Surrogate-model predictions

[ML-HSE06] quartz (SiO2) (space group P3221), O-on-Si substitution and a single N atom replacing O side by side: binding energy (positive if they attract) (N_O(-1) + O_Si(-2) → N_O–O_Si(-3)) = -0.46 eV
[ML-estimated HSE06] Hf0.5Zr0.5O2 in hafnia's polar orthorhombic form, with Hf and Zr in alternate (001) planes, first-neighbour pair formed by a single Al atom replacing Hf and the Sb_Zr substitutional defect: binding energy (attraction positive) for Al_Hf(-1) + Sb_Zr(+1) → Al_Hf–Sb_Zr(0) = 0.41 eV
[estimated HSE06] rutile SnO2 (space group P42/mnm), vacancy left by a missing Sn atom in the first coordination shell of Sc occupying one Sn site: binding energy of the complex formed via Sc_Sn(-1) + v_Sn(-3) → Sc_Sn–v_Sn(-4) = -0.32 eV
[ML-predicted HSE06] alpha-GaN, complex of a Be atom at an interstitial site and a F_i interstitial: binding energy for E_F pinned at the conduction band's bottom = 1.62 eV
[surrogate HSE06] rhombohedral LaAlO3, Se substituting for O and an extra F atom between lattice sites on neighbouring sites: binding energy (positive if they attract) (Se_O(+4) + F_i(+1) → Se_O–F_i(+5)) = 1.5 eV
[surrogate HSE06] anatase TiO2, Nb on the Ti sublattice as a nearest neighbour of one Se atom in place of a host O atom: neutral complex dissociation energy = -0.11 eV
[ML-HSE06] bulk hexagonal BN, Ga_B-Be_i pair: binding energy (attraction positive) for Ga_B(0) + Be_i(+2) → Ga_B–Be_i(+2) = 0.71 eV
[ML-HSE06] bulk 2H-MoS2, Ag_Mo-Zr_Mo complex: binding energy of the complex formed via Ag_Mo(0) + Zr_Mo(-2) → Ag_Mo–Zr_Mo(-2) = 0.37 eV
[ML-estimated HSE06] bixbyite In2O3, Sc replacing an In atom next to an In_i interstitial: binding energy for E_F pinned at mid-gap = 0.82 eV
[ML-HSE06] 2H-WSe2, complex of Mn replacing a W atom and an extra, interstitial O atom: binding energy (positive if they attract) (Fermi level at the valence band's top) = 0.33 eV
[surrogate HSE06] zinc-blende ZnS, interstitial Co and As occupying one Zn site side by side: pair binding energy (As_Zn(-1) + Co_i(+1) → As_Zn–Co_i(0)) = 1.16 eV
[ML-HSE06] β-Si3N4 (space group P63/m), Ba on Si's site next to S on N's site: pair binding energy for a Fermi level at the valence band's top = 0.84 eV
[ML-HSE06] zinc-blende cadmium(II) telluride, pair made of a vanadium interstitial defect and Ga substituting for Cd: pair binding energy (energy released on pairing) for EF at midgap = -0.17 eV
[ML-HSE06] GaAs, interstitial vanadium atom next to a Cu substitutional on Ga: binding energy (positive if they attract) (Fermi level at the conduction band's bottom) = 0.81 eV
[ML-predicted HSE06] tetragonal SrTiO3, single Sn atom replacing Ti with one Na atom in an interstitial position as its nearest neighbour: binding energy of the neutral pair = -0.12 eV
[ML-predicted HSE06] zinc-blende InP, vacant phosphorus site beside a B_In substitution: binding energy (positive if they attract) (between neutral defects) = 0.25 eV